# Approximate values from a learned model (not first-principles results)

ML-r2SCAN run on LaSc2Pt4Al (space group R-3m) finished: visible light transmittance of a 10 nm film = 31.0 %
ML-r2SCAN run on LaSrSi4 (space group Amm2) finished: visible light transmittance of a 10 nm film = 33.3 %
ML-r2SCAN run on Sr3Ag7Zn2 (space group R-3m) finished: visible light transmittance of a 10 nm film = 42.7 %
ML-r2SCAN run on Sr6MgZn8In (space group Cmce) finished: visible light transmittance of a 10 nm film = 33.9 %
ML-r2SCAN run on Sc2Au2Co3 (space group Cmcm) finished: visible light transmittance of a 10 nm film = 20.7 %
ML-r2SCAN run on BaY2Ag2Al7 (space group R-3m) finished: visible light transmittance of a 10 nm film = 17.5 %
ML-r2SCAN run on Ir2Zn3In (space group P6/mmm) finished: visible light transmittance of a 10 nm film = 44.1 %
ML-r2SCAN+rVV10 run on Y2GaP (space group R-3m) finished: visible light transmittance of a 10 nm film = 38.3 %
ML-r2SCAN run on Al6ZnCu8Ru (space group Cm) finished: visible light transmittance of a 10 nm film = 19.5 %
ML-r2SCAN run on CaPd4Bi2Al (space group R-3m) finished: visible light transmittance of a 10 nm film = 29.3 %
ML-r2SCAN+rVV10 run on La3YSc3Te8 (space group R-3m) finished: visible light transmittance of a 10 nm film = 65.4 %
ML-r2SCAN run on TaTcIrAl (space group F-43m) finished: visible light transmittance of a 10 nm film = 14.0 %
ML-r2SCAN run on Nb6PC2As3 (space group Pmn21) finished: visible light transmittance of a 10 nm film = 21.5 %
ML-r2SCAN run on HfNi2Ge2 (space group I4/mmm) finished: visible light transmittance of a 10 nm film = 31.2 %
ML-r2SCAN run on Sr4Sc4O7 (space group I4/mcm) finished: visible light transmittance of a 10 nm film = 73.2 %
ML-r2SCAN run on IrPt (space group P63/mmc) finished: visible light transmittance of a 10 nm film = 13.3 %